Machine-learning estimates, not calculations

ML-estimated hybrid DFT (HSE06) gives a nearest-neighbor V_Si–Ni_i pair in Si (elemental silicon) a binding energy (energy released on pairing) for E_F at midgap of 1.34 eV.

ML-predicted hybrid DFT (HSE06) predicts that a vacancy of Zr next to interstitial Fe in monoclinic ZrO2 (P21/c) (remark: shallow levels aren't counted) has a charge-state transition level (0/-) referenced to the VBM of 1.82 eV.